Ba1 Li1 Sb1 (P6_3/mmc, No. 194), Sb self-interstitial (Sb_i); ML-DD-RSH-CAM (remark: further charges may be stable); E(+/0) - E_VBM: 0.46 eV
Al1 Ca2 Ge1 P1 (P2_1/m, No. 11), vacancy on the Al sublattice (V_Al); ML-HSE06 hybrid DFT (remark: further charges may be stable); E(+/0) - E_VBM: 0.52 eV
ordered Hf0.25Ti0.75O2 (P-1, No. 2), N incorporated on the O sublattice (N_O); ML-r2SCAN with HSE06 band edges (remark: further charges may be stable); E(+/0) - E_VBM: 1.49 eV
SrCuSeF (P4/nmm), Mg on Cu's site; ML-HSE06 hybrid DFT (remark: further charges may be stable); E(+/0) - E_VBM: 2.39 eV
As2 In2 Sr1 (P6_3/mmc, No. 194), S incorporated on the As sublattice (S_As); ML-DD-RSH-CAM (remark: further charges may be stable); E(+/0) - E_VBM: 0.53 eV
C6H5ClN2O (P2_1/c, No. 14), H self-interstitial (H_i); ML-r2SCAN with HSE06 band edges (remark: further charges may be stable); E(+/0) - E_VBM: 2.01 eV
Ba3MgTa2O9 (P-3m1), W on Ta's site; ML-HSE06 hybrid DFT (remark: further charges may be stable); E(+/0) - E_VBM: 3.65 eV
La2O2S (lanthanum oxysulfide) (P6_3/mmc, No. 194), S self-interstitial (S_i); ML-HSE06 hybrid DFT (remark: further charges may be stable); E(+/0) - E_VBM: 0.73 eV
MgNb2N4 (C2/c), interstitial N; ML-r2SCAN with HSE06 band edges (remark: further charges may be stable); E(+/0) - E_VBM: 1.21 eV
Cd1 Cu2 Se2 Si1 Te2 (Fmm2, No. 42), F incorporated on the Se sublattice (F_Se); ML-DD-RSH-CAM (remark: further charges may be stable); E(+/0) - E_VBM: 1.46 eV
B2 Cs1 O6 Ta1 (Pmn2_1, No. 31), Ge incorporated on the B sublattice (Ge_B); ML-HSE06 hybrid DFT (remark: further charges may be stable); E(+/0) - E_VBM: 3.00 eV
ordered CdTe0.75Se0.25 (R3m, No. 160), H interstitial defect (H_i); ML-HSE06 hybrid DFT (remark: further charges may be stable); E(+/0) - E_VBM: 1.18 eV
Na2CN2 (disodium cyanamide) (I4/mmm, No. 139), vacancy on the N sublattice (V_N); ML-r2SCAN with HSE06 band edges (remark: further charges may be stable); E(+/0) - E_VBM: 3.44 eV
AgSbS2 (C2/c), Sm on Ag's site; ML-HSE06 hybrid DFT (remark: further charges may be stable; 4f levels left out); E(+/0) - E_VBM: 1.49 eV
BaS3 (P-421m), As on S's site; ML-DD-RSH-CAM (remark: further charges may be stable); E(+/0) - E_VBM: 0.69 eV
F5 Ga1 In2 (C2/c, No. 15), Si incorporated on the Ga sublattice (Si_Ga); ML-r2SCAN+rVV10 with HSE06 band edges (remark: further charges may be stable); E(+/0) - E_VBM: 2.37 eV